Surrogate-model predictions for known or invented materials (not first-principles results):

Q: What does ML-r2SCAN+rVV10 give for MnSb(10-10) on PdCoO2(01-12) (remark: this method failed a lab check)?
A: The separation work is 1.35 J m⁻².

Q: What does ML-r2SCAN+rVV10 give for R-3c Ni3C(01-12) on Pm-3m TbMg(100) (remark: this method failed a lab check)?
A: The separation work is 3.95 J m⁻².

Task: estimate the ML-r2SCAN+rVV10 result for Mo3Te4(11-20) on LaYO3(001), lattice match 2 (remark: this method failed a lab check).
Answer: separation work 0.79 J m⁻²

Task: estimate the ML-r2SCAN+rVV10 result for CuGaS2(110) on K(110) (remark: this method failed a lab check).
Answer: separation work 0.91 J m⁻²

Task: estimate the ML-r2SCAN+rVV10 result for IrAs3(110) on Ti5Se4(110) (remark: this method failed a lab check).
Answer: separation work 1.35 J m⁻²

Task: estimate the ML-r2SCAN+rVV10 result for YZn(110) on AgYTe2(100) (remark: this method failed a lab check).
Answer: separation work 1.45 J m⁻²

Task: estimate the ML-r2SCAN+rVV10 result for BeF2(10-10) on InP(111)A, lattice match 2 (remark: this method failed a lab check).
Answer: separation work 0.85 J m⁻²

Task: estimate the ML-r2SCAN+rVV10 result for NiSi(111) on BaZnOS(010) (remark: this method failed a lab check).
Answer: separation work 1.05 J m⁻²